Compound & Space group & Method & Result \\
\hline
La16Ge3Te12S3 & No. 123 & ML-r2SCAN+rVV10 & imaginary part of the interband dielectric function at 1.25 eV 4.35 \\
Ti2CrPdPt6Au3 & Fdd2 & ML-r2SCAN & Debye sound velocity v_D 2.28 km/s \\
BaSr2Ga2B2 & No. 71 & ML-r2SCAN & ω_p,max 3.71 eV \\
I4/mmm Bi2O2Se(103) on P-4m2 InGaAs2(100) [zincblende (110)] & - & ML-r2SCAN+rVV10 & interface dipole -0.51 eV \\
Tm2CdGe2 & P4/mbm & ML-r2SCAN & lowest bulk plasmon energy 14.8 eV \\
Cu2ReCl6 & No. 34 & ML-r2SCAN with spin–orbit coupling & valence-band spin splitting Δ_v 3.61 meV \\
HoIrNiB2 & No. 119 & ML-r2SCAN & intensity reflection coefficient at 650 nm 55.2 % \\
SrScF5 & No. 15 & ML-r2SCAN shifted to the HSE06 gap & n(589 nm) 1.48 \\